## GdInTeO6 (space group P312)
ML-r2SCAN results
optical permittivity ε_opt: 3.76

## Fe2 O5 Te1 (space group P2₁/c)
ML-HSE06, on the structure from r2SCAN+U results
optical permittivity ε_opt: 5.09

## O15 P2 Ru1 Ti4 (space group P1)
ML-r2SCAN+U results
optical permittivity ε_opt: 5.01

## Ba1 O7 Si2 Zr1 (space group C2)
ML-HSE06 results
optical permittivity ε_opt: 3.12

## Bi3 H1 La1 Na3 O8 (space group Ia3̄)
ML-HSE06 results
optical permittivity ε_opt: 4.22

## RaHfZr2CoO8 (space group Cc)
ML-r2SCAN results
optical permittivity ε_opt: 4.57

## Ca2 O3 Zn1 (space group Cmc2₁)
ML-HSE06 results
optical permittivity ε_opt: 3.18

## Sr₂RuC₁₈H₁₈Br₆ (space group P3̄)
ML-r2SCAN and r2SCAN+rVV10 results
optical permittivity ε_opt: 3.88

## Cr(BiF4)2 (space group C2/c)
ML-r2SCAN+U and HSE06 results
optical permittivity ε_opt: 2.88

## ZnIn2Se4 (space group I-42m)
ML-r2SCAN results
optical permittivity ε_opt: 6.83

## Bi1 O4 Os1 (space group Pnna)
ML-HSE06 results
optical permittivity ε_opt: 8.6

## Te3 Tl2 (space group I4̄)
ML-r2SCAN results
electronic part of the relative permittivity at the r²SCAN level: 16.9